Estimates, from a fitted model

# ML-estimated fundamental band gap [eV]; ML-estimated thermal conductivity [W/(m K)]
Al0.1Ga1.9NiS4, 1.53, 4.8
Ga2Se2.76S0.24, 2.28, 1.5
KAu0.95Mn0.05Br4, 1.74, 0.53
Mg0.92Pb0.08S, 3.85, 2.4
Pr3TeO6I3, 3.03, 1.0
Ni2SiS3.8O0.2, 1.53, 2.8
RbSbS2O8, 4.62, 1.5
Ir0.67Se1.9Te0.1, 0.71, 2.6
Cs2AgBiBr5.42I0.58, 2.22, 0.31
BiH3S3, 2.29, 0.9
Mn0.45Zn0.55GeN2, 2.66, 13
Ru2CuRb4I12, 0.81, 0.47
LiLaSe1.4Te0.6, 2.16, 1.5
Pd0.25Pt0.75Se2, 0.78, 4.0
TbSI, 3.37, 1.6
Ba3Eu2P4O16, 3.11, 3.0
BCuPO, 1.46, 9
BiAlMg2Se5 (Cmc2_1), 1.81, 0.74
NiC2Se2P2, 1.31, 6.1
SnHgNa2S4, 2.37, 1.3
Li2Cd3Se3.99Te0.01O12, 4.82, 1.4
Lu4Se3O4 (Amm2), 1.83, 3.1
LaAgO2, 3.60, 4.7
YGa1.6Fe0.4ClO4, 2.77, 3.3
MgY2S4, 3.31, 3.4
Mg3PrP3, 1.11, 3.2
ZnAs4, 0.88, 2.7
Ru2Gd2Si3O13, 1.90, 3.8
TaEuLiS4, 1.59, 1.2
Cs2Sn0.8Pb0.2Nb2Se11, 1.28, 0.55
CdHfNa2S4 (I-4), 2.88, 1.6
Zn0.84Cu0.16O, 2.81, 10